Values estimated by a neural network for known or invented materials

With ML-r2SCAN+rVV10, we obtain for Ba2 I6 Mg1 (P2₁/c) an estimated E_g of 3.87 eV. Calculations on LaZn₅(10-10) on top of Ti₃Al(0001) with ML-r2SCAN+rVV10 (remark: this method failed a lab check) yield a work of interfacial separation of 3.30 J/m2. Calculations on C2H7CuSO6P2 (P21/c) with ML-HSE yield an estimated E_g of 4.18 eV. Calculations on Cu3 O6 Tc1 V1 (Cmmm) with ML-r2SCAN+U yield a hole eff. mass of 2.63 m₀. Calculations on F2 Se1 Sr2 (P-3m1) with ML-r2SCAN+rVV10 yield a κ_L (avg., isotopically pure, 300 K, r2SCAN-BTE) of 5.7 W/(m·K). Calculations on a vanadium-on-scandium substitution in Nb1 O4 Sc1 (Pnc2) with ML-r2SCAN with HSE06 band edges (remark: further charges may be stable) yield an acceptor ionization energy (-1/0) of 4.13 eV. Calculations on amorphous 32.8Bi<sub>2</sub>O<sub>3</sub>–50.7SiO<sub>2</sub>–16.4B<sub>2</sub>O<sub>3</sub> (mol%) with ML-r2SCAN with HSE06's shift (remark: a learned potential made the glass; this method failed a lab check) yield an estimated Tauc gap of 4.10 eV. Calculations on La32SiC31 (Pm-3m) with ML-r²SCAN yield an E_f of -0.23 eV/atom. Calculations on the Al_Be defect in As4 Be1 Ge2 Zn1 (I-4) with ML-HSE (remark: further charges may be stable) yield a trap level E_t − E_v (0/+1) of 1.30 eV. With ML-r2SCAN with HSE06 band edges, we obtain for the Tc_Sn defect in Ag2 Li14 O14 Sn3 (Immm) (remark: further charges may be stable) a trap level E_t − E_v (0/+1) of 1.66 eV. With ML-HSE, we obtain for C₁₂H₁₈Cl₄N₂OZn (P-1) an estimated E_g of 4.33 eV. Calculations on In0.5625Ga0.4375As0.0625Sb0.9375/GaSb on InP(001) with ML-HSE06 with spin–orbit coupling (remark: this method failed a lab check) yield a conduction band step from In₀.₅₆₂₅Ga₀.₄₃₇₅As₀.₀₆₂₅Sb₀.₉₃₇₅ to GaSb of 0.33 eV. Calculations on the Y_Mg defect in Be1 Mg1 Se2 (I-42d) (optimal growth conditions for forming the defect) with ML-r2SCAN with HSE06 band edges (remark: further charges may be stable) yield a midgap formation energy of 1.16 eV. Calculations on the (0001) Pd3 Zn5 surface (R-3m) with ML-RPBE yield a RPBE ΔE_ads(*H) of 0.11 eV. With ML-r2SCAN+U, we obtain for Ni1 O4 Ti1 (C2) a conduction-band effective mass of 1.81 m₀. With ML-r2SCAN+rVV10 with HSE06 band edges, we obtain for the Vac_Al defect in Al1 In1 S3 (Cmc2₁) (optimal growth conditions for forming the defect) (remark: further charges may be stable) a midgap formation energy of 2.11 eV. Calculations on the (10-14) Ga1 Sc5 Te4 surface (R-3m) with ML-r2SCAN+rVV10 yield a surface formation energy of 0.73 J/m2. With ML-r²SCAN, we obtain for W₈₃Mo₁₇ glass (at.%) (remark: a learned potential made the glass) a material density of 16.50 g/cm3. With ML-r2SCAN+rVV10, we obtain for amorphous B₀.₆₈Hf₀.₃₂O₀.₅₄N₀.₇₄₆ (remark: a learned potential made the glass) an E-modulus of 119 GPa. With ML-r2SCAN+rVV10, we obtain for Bi1 In4 Sb2 Sn4 (I4/mmm) a shear modulus of 14.3 GPa. Calculations on OsSb₂(010) on ZnTe(110) with ML-r2SCAN+rVV10 with HSE06 band edges yield a valence band step from ZnTe to OsSb₂ of -0.05 eV. Calculations on the Li_Zn defect in Ca1 Hg1 S4 Zn2 (I-42m) with ML-HSE (remark: further charges may be stable) yield an acceptor ionization energy (-1/0) of 0.34 eV. Calculations on an InAlAs (In fraction 0.8125)/In₀.₃₇₅Al₀.₁₈₇₅Ga₀.₄₃₇₅Sb heterostructure on a (001) InP substrate with ML-HSE06 with spin–orbit coupling (remark: this method failed a lab check) yield a valence band step from In₀.₃₇₅Al₀.₁₈₇₅Ga₀.₄₃₇₅Sb to In₀.₈₁₂₅Al₀.₁₈₇₅As of -0.94 eV. Calculations on amorphous Ge35As22Se43 with ML-r2SCAN with HSE06's shift (remark: a learned potential made the glass; this method failed a lab check) yield an estimated Tauc gap of 1.02 eV.